Machine-learning estimates for known or invented materials (not calculations):

We ran ML-r2SCAN on Sc/Pd site exchange in Pd$_3$Sc (space group No. 187) (charge: 0) and found that its energy cost of swapping two nearby atoms is 1.50 eV.
When Pb/Se site exchange in Se$_3$Pb$_{10}$ (space group No. 194) (charge: 0) is calculated with ML-r2SCAN, the energy cost of swapping two nearby atoms is 1.02 eV.
We ran ML-r2SCAN on Ti/Pt site exchange in Pt$_{12}$TiZr$_3$O$_{32}$ (space group No. 141) (charge: 0) and found that its energy cost of swapping two nearby atoms is -0.01 eV.
We ran ML-r2SCAN on Nb/Ge site exchange in NbYGe$_3$ (space group No. 107) (charge: 0) and found that its energy cost of swapping two nearby atoms is 2.75 eV.
We ran ML-r2SCAN on C/Se site exchange in Y$_6$LiC$_2$Se$_2$ (space group No. 156) (charge: 0) and found that its energy cost of swapping two nearby atoms is 0.75 eV.
We ran ML-r2SCAN on Pd and Mg on each other's sites in Mg2Pd3Zn (space group Cmmm) (charge: 0) and found that its energy cost of swapping two nearby atoms is 1.43 eV.
We ran ML-r²SCAN+rVV10 on Tl/Te site exchange in Tl$_2$TeSe$_2$ (space group No. 109) (charge: 0) and found that its energy cost of swapping two nearby atoms is 1.13 eV.
When Ag and Ga on each other's sites in AgGaO2 (space group P63/mmc) (charge: 0) is calculated with ML-r2SCAN, the energy cost of swapping two nearby atoms is 5.61 eV.
When Sc and Te on each other's sites in ScTe5 (space group Cmcm) (charge: 0) is calculated with ML-r²SCAN+rVV10, the energy cost of swapping two nearby atoms is 1.32 eV.
We ran ML-r2SCAN on Al/Zn site exchange in Al$_2$Zn (space group No. 225) (charge: 0) and found that its energy cost of swapping two nearby atoms is 0.34 eV.
When Mg/S site exchange in MnMg$_5$S$_6$ (space group No. 12) (charge: 0) is calculated with ML-r2SCAN, the energy cost of swapping two nearby atoms is 8.79 eV.
We ran ML-r2SCAN on Te/Mg site exchange in Ta$_2$Mg$_8$K$_2$Te$_5$Se$_7$ (space group No. 216) (charge: 0) and found that its energy cost of swapping two nearby atoms is 3.25 eV.